Q: What does ML-r2SCAN give for Ag4CuCa5 (I4/m)?
A: The log moment slope with log volume is 0.55.